a-B0.47K0.32Si0.14Nb0.07O1.32 was studied in ML-r2SCAN with HSE06's shift (remark: a learned potential made the glass; this method failed a lab check), where its estimated Tauc gap energy ET equals 5.01 eV.
Within ML-r2SCAN with HSE06's shift, a-Si0.64Li0.36O1.46 (remark: a learned potential made the glass; this method failed a lab check) is found to have an estimated Tauc gap energy ET of 6.77 eV.
Within ML-r2SCAN with HSE06's shift, a-Hf0.39La0.34Y0.21B0.06O1.7 (remark: a learned potential made the glass; this method failed a lab check) is found to have an estimated Tauc gap energy ET of 5.45 eV.
amorphous silicon magnesium oxynitride (Si0.88Mg0.12O0.96N0.614) was studied in ML-r2SCAN with HSE06's shift (remark: a learned potential made the glass; this method failed a lab check), where its estimated Tauc gap energy ET equals 5.34 eV.
Within ML-r2SCAN with HSE06's shift, amorphous Fe72Al20Ti8 oxide (remark: a learned potential made the glass; this method failed a lab check) is found to have an estimated Tauc gap energy ET of 3.94 eV.
a-Te0.37P0.29Se0.19Ge0.15 was studied in ML-r2SCAN with HSE06's shift (remark: a learned potential made the glass; this method failed a lab check), where its estimated Tauc gap energy ET equals 0.78 eV.
a-BiScLuOx (Bi:Sc:Lu = 52:32:16) was studied in ML-r2SCAN with HSE06's shift (remark: a learned potential made the glass; this method failed a lab check), where its estimated Tauc gap energy ET equals 3.37 eV.
a-Fe0.48Se0.27S0.25 was studied in ML-r2SCAN with HSE06's shift (remark: a learned potential made the glass; this method failed a lab check), where its estimated Tauc gap energy ET equals 2.07 eV.
a-Ta0.56Al0.36Mg0.08O2.02 was studied in ML-r2SCAN with HSE06's shift (remark: a learned potential made the glass; this method failed a lab check), where its estimated Tauc gap energy ET equals 4.87 eV.
a-Si0.46La0.3Ti0.24O1.85 was studied in ML-r2SCAN with HSE06's shift (remark: a learned potential made the glass; this method failed a lab check), where its estimated Tauc gap energy ET equals 4.56 eV.
a-Se0.64Sb0.19As0.17 was studied in ML-r2SCAN with HSE06's shift (remark: a learned potential made the glass; this method failed a lab check), where its estimated Tauc gap energy ET equals 1.40 eV.
a-La0.67Pb0.23Bi0.1O1.39 was studied in ML-r2SCAN with HSE06's shift (remark: a learned potential made the glass; this method failed a lab check), where its estimated Tauc gap energy ET equals 3.00 eV.